crystal & theory & remark & result \\
\hline
non-crystalline Al$_{0.61}$Y$_{0.23}$Te$_{0.16}$O$_{1.58}$ & an ML model of a learned potential & - & density 3.96 g/cc \\
MoRh3 on AlN(000-1) & ML-r2SCAN with HSE06 band edges & this method failed a lab check & electron Schottky barrier 2.64 eV \\